Estimates, from a fitted model

LuGeHf (room temperature) — ML-estimated Debye temperature: 250 K
Typical value at room temperature, ML-estimated Debye characteristic temperature of Fe2Mg2CuAs2O2: 308 kelvin